Surrogate-model predictions

Calculations on a face-centered cubic Ag(111)/cubic Cs2GeF6(111) stack with ML-predicted r2SCAN+rVV10 (remark: this method failed a lab check: work of separation) yield a work of separation of 0.25 J/m².